Estimates for ideal, clean interfaces

I4₁md TaP (001)/Fm-3m KBr (100) junction | ML-predicted r2SCAN+rVV10 (remark: this method failed a lab check: work of separation) | work of separation: 0.67 J/m²